Sc3In3HfSe8 (R-3m) was studied in ML-DFT-HSE06, where its estimated energy gap equals 0.4 eV.
Within ML-DFT-HSE06, ordered GeTe0.8S0.2 (Imm2, orthorhombic) is found to have an estimated energy gap of 0.5 eV.
scandium vanadium oxide (Sc2V2O7) (P1, triclinic) was studied in ML-DFT-HSE06, where its estimated energy gap equals 2.1 eV.
Within ML-DFT-HSE06, NaGaP2Cl4 (Ccce) is found to have an estimated energy gap of 3.7 eV.
Be2AuAg3Si2Se8 (P-4, tetragonal) was studied in ML-DFT-HSE06, where its estimated energy gap equals 2.1 eV.
Within ML-DFT-HSE06, silver cadmium vanadium oxide (AgCdVO4) (Pnma, orthorhombic) is found to have an estimated energy gap of 3.4 eV.
Within ML-DFT-HSE06, the La-Nb-Rh-Bi compound LaNbRh2Bi2 (Ibam, orthorhombic) is found to have an estimated energy gap of 0.1 eV.
Within ML-DFT-HSE06, cesium potassium neptunium oxide (Cs2KNpO5) (C2/c, monoclinic) is found to have an estimated energy gap of 3.2 eV.
scandium gallium fluoride (Sc2GaF9) (P-3m1, trigonal) was studied in ML-DFT-HSE06, where its estimated energy gap equals 8.9 eV.
rubidium zinc scandium fluoride (RbZnScF6) (Imma, orthorhombic) was studied in ML-DFT-HSE06, where its estimated energy gap equals 7.1 eV.
Zn2AgLi3Si2O8 (C2/c, monoclinic) was studied in ML-DFT-HSE06, where its estimated energy gap equals 3.6 eV.
Ir3ThKSi2B (P4/nmm, tetragonal) was studied in ML-DFT-HSE06, where its estimated energy gap equals 0.0 eV.
V2LiP14H7O24 (C2, monoclinic) was studied in ML-DFT-HSE06, where its estimated energy gap equals 3.0 eV.
Within ML-DFT-HSE06, CsRbTeF6 (P3) is found to have an estimated energy gap of 6.2 eV.
the Ce-Pd-Bi compound Ce2Pd3Bi5 (Cmc2_1, orthorhombic) was studied in ML-DFT-HSE06, where its estimated energy gap equals 0.0 eV.
BiCrHfO6 (P42nm) was studied in ML-DFT-HSE06, where its estimated energy gap equals 2.4 eV.
Within ML-DFT-HSE06, Ga2MnNdCaO7 (C2/m, monoclinic) (remark: 4f levels left out) is found to have an estimated energy gap of 2.7 eV.
Fe10Be2TiBa18Sb3 (R32, rhombohedral) was studied in ML-DFT-HSE06, where its estimated energy gap equals 0.0 eV.
Within ML-DFT-HSE06, RuC4O4Cl2 (C2/c) is found to have an estimated energy gap of 4.1 eV.
Within ML-G0W0 with spin-orbit coupling, sodium indium niobium oxide (NaIn2NbO6) (P2_1/c, monoclinic) is found to have an estimated energy gap of 4.5 eV.
Within ML-DFT-HSE06, Fe6Co2As12Se (P-6m2) is found to have an estimated energy gap of 0.0 eV.
strontium yttrium manganese oxide (Sr2YMnO5) (P4/nmm, tetragonal) was studied in ML-DFT-HSE06, where its estimated energy gap equals 2.4 eV.
SrC2O4·2H2O (P2_1/c, monoclinic) was studied in ML-DFT-HSE06, where its estimated energy gap equals 5.2 eV.
Within ML-evGW0, magnesium gallium sulfide (Mg3Ga2S6) (R3, rhombohedral) is found to have an estimated energy gap of 4.2 eV.
Within ML-DFT-HSE06, thallium manganese uranium oxide (Tl2MnU3O11) (C2/c, monoclinic) is found to have an estimated energy gap of 2.3 eV.
W7RuSi16O48 (C2, monoclinic) was studied in ML-DFT-HSE06, where its estimated energy gap equals 1.5 eV.
BiCu2HfRbF12 (P2_12_12_1, orthorhombic) was studied in ML-DFT-HSE06, where its estimated energy gap equals 5.0 eV.
Ti2V4Si4SnO20 (P4_2/nnm, tetragonal) was studied in ML-DFT-HSE06, where its estimated energy gap equals 2.4 eV.
Within ML-GW (G₀W₀@r²SCAN), CaNi(CS3)2 (R-3) is found to have an estimated energy gap of 2.1 eV.
Within ML-PBE0, Cs2RbGaF6 (Fm-3m) is found to have an estimated energy gap of 9.3 eV.
Within ML-DFT-HSE06, barium cobalt iridium oxide (Ba4CoIr2O10) (P2/c, monoclinic) is found to have an estimated energy gap of 1.2 eV.
Within ML-GW (G₀W₀@r²SCAN), calcium gallium nitride (CaGa2N2) (R-3m, rhombohedral) is found to have an estimated energy gap of 2.4 eV.